Approximate values from a learned model for known or invented materials.

Zr3TiO8 in P1, H interstitial by an ML model of the study of a defect (r2SCAN, against HSE06's band edges) (remark: further charges may be stable) -> energy of formation of the defect with the Fermi energy at the gap centre, in the growth limit that favours it 0.3 eV
Cs2PaF7(001) [C2/c] grown on YbHg(110) [Pm-3m] by ML-r2SCAN+rVV10 (remark: this method failed a lab check) -> work of separation W_sep 1.3 J m-2
1L-WSi2N4/ZrSiTe by ML-r2SCAN+rVV10 with HSE06 band edges (remark: this method failed a lab check) -> electron injection barrier 1.9 eV
In2O3(01−12) (corundum type)–W(110) interface by ML-r2SCAN+rVV10 (remark: this method failed a lab check) -> work of separation W_sep 2.9 J m-2
ZrRu/H-terminated diamond(110) by ML-r2SCAN with HSE06 band edges (remark: this method failed a lab check) -> electron injection barrier 4.4 eV
Y2MgF in R-3m by ML-r2SCAN meta-GGA -> predicted band gap 0.0 eV
In0.375Ga0.625As0.3125Sb0.6875/In0.625Al0.375As0.8125Sb0.1875 interface, pseudomorphic on GaAs(001) by ML-HSE06+SOC (remark: this method failed a lab check) -> conduction band discontinuity ΔE_c (positive if higher in In0.625Al0.375As0.8125Sb0.1875) 0.0 eV
Al4SnO8 in C2/m, (001) surface, from the bulk band edges by ML-HSE06 hybrid DFT -> valence band maximum below the vacuum level 9.1 eV
LaPSe4 in P-1 by ML-r2SCAN+rVV10 -> heat of formation -1.0 eV atom⁻¹
Ta(110) [Im-3m] grown on Ru2Si(001) [Pnma], coincidence cell 2 by ML-r2SCAN+rVV10 (remark: this method failed a lab check) -> work of separation W_sep 5.2 J m-2
non-crystalline W27In11Si14Se48 by ML-r2SCAN with HSE06's shift (remark: a learned potential made the glass; this method failed a lab check) -> predicted optical band gap (Tauc) 1.7 eV
AlNiY2 in Im-3m by ML-r2SCAN meta-GGA -> modulus of elasticity in shear 34 GPa
MoTi2B in P4/mmm by ML-r2SCAN meta-GGA -> plasma frequency ω_p 5.3 eV
largely disordered PbRu on a-SiO2 by ML-r2SCAN meta-GGA (remark: a learned potential made the glass; this method failed a lab check) -> metal gate effective work function 3.9 eV
non-crystalline Si0.66Ta0.34O1.92N0.167 by an ML model of a learned potential -> density (d) 3.9 g/cm^3
GaMg2CuS4 in I-42m, Zn substitutional on Ga by ML-HSE06 hybrid DFT (remark: further charges may be stable) -> trap level E_t − E_v (0/-) 0.5 eV
rock salt-type CaO(001)–Al3Sc(111) interface by ML-r2SCAN+rVV10 (remark: this method failed a lab check) -> work of separation W_sep 0.9 J m-2
TaMg2N3(010) surface in Cc by ML-r2SCAN meta-GGA -> valence band maximum below the vacuum level 4.5 eV
BiZn3Ca3SF10 in R3m by ML-r2SCAN+U -> modulus of elasticity in shear 27 GPa
CaSi/ZnSe(110) by ML-r2SCAN meta-GGA -> interface energy per unit area -1.6 J m-2
YLuRbSbO6 in C2 by ML-r2SCAN0 -> static dielectric constant 9
non-crystalline 59.9CaO·27.1HfO2·13La2O3 by ML-r2SCAN+rVV10 (remark: a learned potential made the glass) -> mass per unit volume 5.4 g/cm^3
AlGaNi2(103) surface in P4/mmm by ML-r2SCAN meta-GGA -> work function 4.6 eV
BaZrAs2O8 in P-3m1 by ML-r2SCAN meta-GGA -> average electron effective mass 0.8 m0